Surrogate-model predictions for materials that may not exist (not first-principles results)

a-Cu₅₉B₂₃Sr₁₈ / ML-DFT (r2SCAN) (remark: a learned potential made the glass) / energy of formation 0.02 eV/atom
amorphous Co78Nb13Zr9 oxide / ML-r2SCAN+rVV10 (remark: a learned potential made the glass) / energy of formation -2.10 eV/atom
a-Se₆₃Ga₂₀As₁₇ / ML-r2SCAN+rVV10 (remark: a learned potential made the glass) / energy of formation -0.30 eV/atom
a-Ge₄₀H₁₄N₄₆ (ρ = 2.571 g/cm³) / ML-r2SCAN+rVV10 (remark: a learned potential made the glass) / energy of formation -0.25 eV/atom
amorphous Ge14In13Se73 / ML-r2SCAN+rVV10 (remark: a learned potential made the glass) / energy of formation -0.23 eV/atom
amorphous ZnO/In₂O₃-doped SnO₂ (13.5 mol% ZnO and 3.6 mol% In₂O₃) / ML-r2SCAN+rVV10 (remark: a learned potential made the glass) / energy of formation -1.73 eV/atom
a-SiO₂-TiO₂-ZrO₂ (molar ratio 59:28:13) / ML-r2SCAN+rVV10 (remark: a learned potential made the glass) / energy of formation -3.12 eV/atom
a-SiO₂-La₂O₃-Nb₂O₅-SrO (molar ratio 70.2:11.3:7.7:10.7) / ML-r2SCAN+rVV10 (remark: a learned potential made the glass) / energy of formation -3.16 eV/atom
a-Ga₂O₃-ZnO-Al₂O₃-In₂O₃ (molar ratio 32.4:52.9:9.6:5.1) / ML-r2SCAN+rVV10 (remark: a learned potential made the glass) / energy of formation -2.02 eV/atom
a-HfO₂-PbO-Nb₂O₅-SiO₂ (molar ratio 63.5:20.1:5.8:10.6) / ML-r2SCAN+rVV10 (remark: a learned potential made the glass) / energy of formation -3.21 eV/atom
amorphous In68N23Sn9 oxide / ML-r2SCAN+rVV10 (remark: a learned potential made the glass) / energy of formation -1.75 eV/atom
a-MgO-SiO₂-CaO (molar ratio 46:35:19) / ML-r2SCAN+rVV10 (remark: a learned potential made the glass) / energy of formation -3.08 eV/atom
amorphous As5Ag89Ga6 / ML-r2SCAN+rVV10 (remark: a learned potential made the glass) / energy of formation 0.02 eV/atom
a-Te₆₇Ag₃₃ / ML-r2SCAN+rVV10 (remark: a learned potential made the glass) / energy of formation 0.03 eV/atom
a-Ti₆₈Zn₂₀N₁₂ / ML-DFT (r2SCAN) (remark: a learned potential made the glass) / energy of formation -0.42 eV/atom
a-WO₃-In₂O₃ (30.7 mol% In₂O₃, balance WO₃) / ML-r2SCAN+rVV10 (remark: a learned potential made the glass) / energy of formation -2.10 eV/atom
a-HfO₂-P₂O₅-TeO₂-ZrO₂ (molar ratio 61.8:21.2:10.9:6.1) / ML-r2SCAN+rVV10 (remark: a learned potential made the glass) / energy of formation -3.04 eV/atom
a-Ga₂O₃-SnO₂-In₂O₃ (32.1 mol% Ga₂O₃ and 20.6 mol% In₂O₃, balance SnO₂) / ML-r2SCAN+rVV10 (remark: a learned potential made the glass) / energy of formation -1.86 eV/atom
amorphous Co45Fe43Hf12 / ML-DFT (r2SCAN) (remark: a learned potential made the glass) / energy of formation 0.00 eV/atom
a-Ta₂O₅-SiO₂-GeO₂ (molar ratio 36.1:38.1:25.9) / ML-r2SCAN+rVV10 (remark: a learned potential made the glass) / energy of formation -2.77 eV/atom
a-Nb₇₉Ge₁₁Sb₁₀ / ML-r2SCAN+rVV10 (remark: a learned potential made the glass) / energy of formation -0.12 eV/atom
a-Sn₂₇Sb₂₆Al₂₄Se₂₃ / ML-r2SCAN+rVV10 (remark: a learned potential made the glass) / energy of formation -0.29 eV/atom
a-Se₆₉Te₁₅In₁₀La₆ / ML-r2SCAN+rVV10 (remark: a learned potential made the glass) / energy of formation -0.25 eV/atom
amorphous Al45Zr44Ta11 oxide / ML-r2SCAN+rVV10 (remark: a learned potential made the glass) / energy of formation -3.40 eV/atom